Estimates, from a fitted model

Columns: ML-estimated lattice constant [ångströms]; ML-estimated thermal conductivity [W/(m K)]; ML-estimated highest Γ-point phonon frequency [cm⁻¹]
hexagonal Hf₃Si₀.₅₄Ge₀.₄₆C₂ (P6₃/mmc, #194) is 3.32 22.8 660
tetragonal Ag₂Zn₀.₉₂Pt₀.₀₈GeS₄ (I-42m, #121) is 5.61 0.80 390
cubic MnNi₁.₇₂Br₀.₂₈Si (Fm-3m, #225) is 8.4 10.1 390
rhombohedral Ba₀.₉Rb₂Sr₀.₁Cr₂O₈ (R-3m, #166) is 6.02 1.51 930
tetragonal BTeIO₃ (P4/nmm, #129) is 6.4 2.23 1100
tetragonal Pd₅DyP (P4/mmm, #123) is 4.08 28.4 310
tetragonal HoV₀.₈P₀.₂O₄ (I4₁/amd, #141) is 7.2 6.5 950
cubic Mn₂.₄In₀.₆O₄ (Fd-3m, #227) is 8.6 4.62 650